Machine-learning estimates, not calculations

Q: What does surrogate r2SCAN+rVV10 give for orthorhombic V₃B₄(001) deposited on body-centered tetragonal In(110)?
A: The work of separation is 3.1 J/m².

Task: estimate the surrogate r2SCAN+rVV10 result for Nb(110) on BaO(110) (rock salt type) (remark: this method failed a lab check: a work of adhesion's change between two substrates).
Answer: work of separation 1.7 J/m²

Task: estimate the surrogate r2SCAN+rVV10 result for emplectite BiCuS₂(001) deposited on orthorhombic CsO(010).
Answer: work of separation 0.5 J/m²

Task: estimate the surrogate r2SCAN+rVV10 result for tetragonal NbP(001) deposited on scheelite-type CaZnF₄(001) (remark: this method failed a lab check: work of separation).
Answer: work of separation 1.7 J/m²